# Machine-learning estimates for possibly hypothetical materials

Compound & Space group & Case & Method & Remark & Result \\
\hline
ordered Ba0.5Ca0.5O & I4_1/amd, tetragonal & (116)-oriented surface, from the bulk band edges & ML-DFT-HSE06 & - & ionization energy 3.93 eV \\
V15GeP64 & C2, monoclinic & - & ML-r²SCAN, averaged at 300 K, over all directions & - & mean hole mass 4.5 mₑ \\
amorphous aluminum silicon tantalum oxynitride (Si/(Al+Si+Ta) = 0.46, Ta/(Al+Si+Ta) = 0.06, N/(N+O) = 0.3) & - & - & an ML model of a learned potential & - & density 3.20 g/cm³ \\
ScTi5TlIr3 & I4/mmm, tetragonal & (310)-oriented surface & ML-DFT-r2SCAN & - & surface energy 1.77 J/m2 \\
amorphous Sn0.78Si0.12W0.1O2.1 & - & - & ML-r²SCAN+rVV10 & a learned potential made the glass & Young's modulus 105 GPa \\
β-(InxGa1−x)2O3 (x = 0.25)/β-(AlxGa1−x)2O3 (x = 0.25) heterojunction, coherently strained to (−201)-oriented β-AlIn0.5Ga0.5O3 & - & - & an ML model of a dielectric-dependent hybrid + SOC & this method failed a lab check & electron barrier from the first layer into the second 0.40 eV \\
TiIr6Ga5 & P-3m1, trigonal & - & ML-DFT-r2SCAN & - & formation energy -0.52 eV/atom \\
Mo13N18 & P-62m, hexagonal & - & ML-DFT-r2SCAN & - & plasma frequency 2.00 eV \\
orthorhombic NiSi (001)/monoclinic ZrSe3 (001) Schottky contact & - & - & ML-r²SCAN+rVV10 with HSE06 band edges & this method failed a lab check & electron barrier 0.20 eV \\
monolayer SnS2 on PdTe2 & - & - & ML-r²SCAN+rVV10 with HSE06 band edges & this method failed a lab check & electron barrier 0.26 eV \\
Cs4La3Fe2Bi3O24 & C2/m, monoclinic & - & ML-DFT-r2SCAN & - & hole mass 10.3 m_e \\
cubic CoSi2 (111) grown on cubic BAs (110) & - & - & ML-r²SCAN+rVV10 & this method failed a lab check & work of separation 1.90 J/m² \\
Ca4Mn3RuSi4 & P-4m2, tetragonal & - & ML-DFT-r2SCAN & - & estimated band gap 0.00 eV \\
Mo2B on Si(001) & - & - & ML-r²SCAN with HSE06 band edges & this method failed a lab check & electron barrier 0.48 eV \\
Mg3MnSi8Se16 & I4/m, tetragonal & - & ML-r²SCAN+rVV10 & - & shear modulus 14.6 GPa \\
SiSn3Ge2As4Rh & R3 & - & ML-r²SCAN+rVV10 & - & estimated band gap 0.00 eV \\
GaSb/InxGa1−xP (x = 0.375) heterojunction, coherently strained to (110)-oriented AlP0.1875Sb0.8125 & - & - & ML-HSE06 + SOC & this method failed a lab check & hole barrier from the first layer into the second 0.78 eV \\
amorphous Zn0.51Ti0.25Y0.24O1.37 & - & - & ML-DFT-r2SCAN & a learned potential made the glass & static dielectric constant 18.7 \\
Co4Al3Te5 & Pca2_1, orthorhombic & (010)-oriented surface & ML-RPBE & - & adsorption energy of NH by RPBE 0.88 eV \\
film of orthorhombic Ba3P4 (010) on tetragonal Ga2AsP (100) [zincblende (110)], coincidence cell 2 & - & - & ML-r²SCAN+rVV10 with HSE06 band edges & - & valence offset (film less substrate) 0.24 eV \\
KSr16Ge4S2N5 & P-3m1, trigonal & - & ML-DFT-r2SCAN & - & bulk modulus 40.4 GPa \\
Na2MgSi2O6 & Fdd2, orthorhombic & - & ML-PBE0 & without LO-TO splitting & highest zone-center phonon frequency 1084 cm-1 \\
CdTe (001)–LaPd5 interface & - & - & ML-DFT-r2SCAN & - & interface energy -0.22 J/m² \\
Ti2RuBa2 & I4/mmm, tetragonal & (001)-oriented surface & ML-DFT (LDA) & - & work function 2.66 eV \\